Co2Al2Ge3 (C2/m)
functional: ML-r2SCAN meta-GGA
E$_f$: -0.12 eV/atom

non-crystalline (Al$_2$O$_3$)$_{0.266}$(SiO$_2$)$_{0.329}$(TiO$_2$)$_{0.241}$(MgO)$_{0.165}$
functional: ML-r2SCAN meta-GGA
remark: a learned potential made the glass
energy of formation per atom: -3.05 eV/atom

tetragonal Ba$_2$TeSe (No. 123)
functional: ML-r2SCAN+rVV10
average electron effective mass: 0.40 mₑ

Nd8Cr7RuO24 (P-1)
functional: ML-r2SCAN+U and HSE06
high-frequency dielectric constant: 5.16

two-layer MgAl$_2$Se$_4$
functional: ML-r2SCAN+rVV10
remark: this method failed a lab check
work of separation: 0.234 J/m²

orthorhombic Ba$_2$AuZn (No. 38)
functional: ML-r2SCAN meta-GGA
E$_f$: -0.46 eV/atom

Ti3Cu4 on H-terminated diamond(110)
functional: ML-r2SCAN meta-GGA
interface energy per unit area: 0.87 J/m²

HfO$_2$(111) [Fm-3m]/Ge(100) [Fd-3m] interface
functional: ML-r2SCAN+rVV10 with HSE06 band edges
valence band offset ΔE$_v$ (positive if lower in Ge): -3.74 eV

interface between SnSr and a-HfO$_2$, with 2 interfacial O atoms per nm²
functional: ML-r2SCAN meta-GGA
remark: a learned potential made the glass; this method failed a lab check
effective work function (EWF): 3.53 eV

non-crystalline Ge$_{26}$Te$_{57}$Se$_{17}$ (at.%)
functional: ML-r2SCAN with HSE06's shift
remark: a learned potential made the glass; this method failed a lab check
predicted Tauc bandgap E$_g$: 0.73 eV

Mo$_2$N(101) [I4$_1$/amd] contact on CaO$_2$(001) [I4/mmm]
functional: ML-r2SCAN+rVV10 with HSE06 band edges
remark: this method failed a lab check
n-SBH: 3.43 eV

ZrN(100) [Fm-3m] deposited on TaON(100) [P2$_1$/c]
functional: ML-r2SCAN+rVV10
remark: this method failed a lab check
work of separation: 1.93 J/m²